Predictions of a model fitted to DFT for real and hypothetical materials:

* Cu2IrBi (Fm-3m), (110) surface: ML-r2SCAN DFT-r2SCAN adsorption energy of atomic fluorine -0.25 eV
* NiPd3Al4 (Pm), (011) surface: ML-RPBE E_ads(N) from RPBE 0.37 eV
* Ge₄BiPtRh₅Se(101̄0) surface (P6̄m2, no. 187): ML-r2SCAN DFT-r2SCAN adsorption energy of atomic oxygen 0.98 eV
* TiNb5C4 (C2/m), (11-2) surface: an ML model of the study of adsorption in HSE06+D4 (starting from r²SCAN's structures) hydrogen adsorption energy E_ads at the HSE06-D4 level -1.38 eV
* Co3SiNiAsPt6 (Pmm2), (100) surface: an ML model of the study of adsorption in HSE06 (starting from r²SCAN's structures) adsorption energy E_ads of C at the HSE06 level 2.55 eV
* MnAl3 (P63/mmc), (0001) surface: ML-BEEF-vdW, on RPBE's structures E_ads of CO (BEEF-vdW) -0.94 eV
* Co₁₀SiB₃(111) surface (Fm3̄m, no. 225): an ML model of the study of adsorption in HSE06+D4 (starting from r²SCAN's structures) sulfur adsorption energy E_ads at the HSE06-D4 level -2.33 eV
* CdZn₂N₂(0001) surface (P3̄m1, no. 164): ML-RPBE *H₂O adsorption energy ΔE from RPBE -0.19 eV
* Rb₂Mg₃GeP₄(011) surface (C222, no. 21): an ML model of the study of adsorption in HSE06 (starting from r²SCAN+rVV10's structures) adsorption energy E_ads of S at the HSE06 level -0.87 eV
* K₂RbAs(100) surface (Cmcm, no. 63): ML-BEEF-vdW, on RPBE's structures E_ads of OH (BEEF-vdW) -1.03 eV
* Ga2Al (C2/m), (001) surface: ML-r2SCAN DFT-r2SCAN adsorption energy of atomic hydrogen 0.33 eV
* AlB₃O₆ (aluminium metaborate) (C2/m, no. 12), (110) slab: ML-RPBE E_ads(H) from RPBE 1.69 eV
* Ca₄Br₂F(0001) surface (R3̄m, no. 166): ML-r2SCAN DFT-r2SCAN adsorption energy of atomic oxygen -2.57 eV
* Sn₈Se₇S(001) surface (P1̄, no. 2): ML-RPBE *COOH adsorption energy ΔE from RPBE 0.61 eV
* BaYCuSc₃(132) surface (Cmcm, no. 63): an ML model of the study of adsorption in HSE06+D4 (starting from r²SCAN+rVV10's structures) oxygen adsorption energy E_ads at the HSE06-D4 level -3.58 eV
* Cr₄Si₃(001) surface (I4/mmm, no. 139): ML-RPBE E_ads(N) from RPBE -0.92 eV
* Zr₉Ti₃C₁₀(0001) surface (P3̄m1, no. 164): ML-RPBE *CO adsorption energy ΔE from RPBE -2.07 eV
* YV₃(001) surface (Cmmm, no. 65): ML-RPBE *CO adsorption energy ΔE from RPBE -2.47 eV
* Bi₄HgTe₇(101̄) surface (C2/m, no. 12): an ML model of the study of adsorption in HSE06+D4 (starting from r²SCAN's structures) hydrogen adsorption energy E_ads at the HSE06-D4 level 0.62 eV
* W₃GaGe₂(112̄0) surface (P6/mmm, no. 191): ML-RPBE E_ads(O) from RPBE -0.90 eV
* Sc₂Pt₂Au(100) surface (C2/m, no. 12): ML-RPBE *CO adsorption energy ΔE from RPBE -0.89 eV
* ScRh5 (P6/mmm), (11-20) surface: ML-RPBE *CO adsorption energy ΔE from RPBE -2.02 eV
* F2Ga (Pnma), (100) surface: ML-RPBE *OOH adsorption energy ΔE from RPBE 4.13 eV
* Mn₂NiCu(112) surface (I4/mmm, no. 139): ML-r2SCAN DFT-r2SCAN adsorption energy of atomic hydrogen -0.67 eV
* PrEuTiO₄(101̄) surface (Pc, no. 7): an ML model of the study of adsorption in HSE06 (starting from r²SCAN's structures) adsorption energy E_ads of OH calculated with the HSE06 hybrid functional -1.88 eV
* Pt5Ga2Pb (Pbam), (041) surface: ML-r2SCAN H₂O adsorption energy (r2SCAN) -0.52 eV
* CaSe (calcium monoselenide) (P6₃/mmc, no. 194), (101̄2) slab: an ML model of the study of adsorption in HSE06 (starting from r²SCAN's structures) adsorption energy E_ads of S at the HSE06 level -0.14 eV
* TmNbIn₄(112) surface (Cmcm, no. 63): ML-RPBE *OH adsorption energy ΔE from RPBE -1.41 eV
* CrCuPt₂(112) surface (P4/mmm, no. 123): ML-BEEF-vdW, on RPBE's structures E_ads(N) from BEEF-vdW 0.18 eV
* MgRh₂Al(111) surface (Fm3̄m, no. 225): an ML model of the study of adsorption in HSE06+D4 (starting from r²SCAN's structures) ΔE_ads(OH) at the HSE06-D4 level -1.02 eV
* Ca₂NiSi₃(021) surface (Pmmn, no. 59): an ML model of the study of adsorption in HSE06 (starting from r²SCAN's structures) adsorption energy E_ads of S at the HSE06 level -2.14 eV
* OsRh₂Pt₃(131) surface (Cmmm, no. 65): ML-RPBE E_ads(N) from RPBE -0.53 eV